ML-r2SCAN+rVV10 gives Ga2Th in P6/mmm a compression modulus of 102 GPa. ML-DFT-r2SCAN gives CCoScSi in C2/c a predicted band gap of 0.00 eV. ML-r2SCAN with HSE06 band edges predicts that HfN on diamond(110) (remark: this method failed a lab check) has a φ_Bn of 4.36 eV. ML-DFT-HSE06 predicts that an In_Cd center in hexagonal Br3CdCs (remark: further charges may be stable) has a (+1/0) level relative to the valence band maximum of 2.89 eV.